Estimates from a network trained on simulations for real and hypothetical materials (not calculations).

Formula  Symmetry  Method  Remark  Result
amorphous B<sub>33</sub>C<sub>12</sub>Fe<sub>55</sub>  -  ML-r2SCAN meta-GGA  a learned potential made the glass; the modulus is about 15% above a fully relaxed glass's  elastic modulus (E) 227 GPa
Sr<sub>2</sub>SnC<sub>3</sub>  P2<sub>1</sub>/m, no. 11  ML-r2SCAN+rVV10  -  bulk modulus 54 GPa
Y2Ni3Sn5  Cmc21  ML-r2SCAN meta-GGA  -  plasma energy ħω_p (r2SCAN) 2.78 eV
Zr<sub>6</sub>Ta<sub>6</sub>Ga<sub>2</sub>Si<sub>15</sub>  Amm2, no. 38  ML-r2SCAN meta-GGA  -  shear elastic modulus 112 GPa
amorphous Al<sub>2</sub>O<sub>3</sub>-SiO<sub>2</sub>-La<sub>2</sub>O<sub>3</sub>-TiO<sub>2</sub> (34.1 mol% Al<sub>2</sub>O<sub>3</sub>, 17.4 mol% La<sub>2</sub>O<sub>3</sub> and 12.1 mol% TiO<sub>2</sub>, balance SiO<sub>2</sub>)  -  ML-r2SCAN meta-GGA  a learned potential made the glass  ΔE<sub>f</sub> -3.25 eV atom⁻¹
amorphous Si35As7Te58  -  ML-r2SCAN+rVV10  a learned potential made the glass  energy of formation 0.04 eV atom⁻¹
MnKFrBr4  Pcca, #54  ML-r2SCAN+U+rVV10  -  conduction-band effective mass 0.40 mₑ
V<sub>7</sub>TeP<sub>3</sub>  I4<sub>1</sub>/a, no. 88  ML-r2SCAN meta-GGA  -  shear elastic modulus 99 GPa
Fm-3m LiF(100) on Fm-3m NaCl(100)  -  ML-r2SCAN+rVV10  this method failed a lab check  interfacial work of separation 0.22 J/m^2
Ba<sub>4</sub>Ca<sub>12</sub>Nb<sub>8</sub>S<sub>9</sub>O<sub>27</sub>  P1, no. 1  ML-r2SCAN meta-GGA  -  conduction-band effective mass 2.13 mₑ
Sc<sub>5</sub>Ge<sub>6</sub>  Cmmm, no. 65  ML-r2SCAN meta-GGA  -  bulk modulus 92 GPa
Eu2(C2O4)(HAsO3)2·4H2O  P-1  ML-r2SCAN and HSE06  -  ε<sub>s</sub> 6.9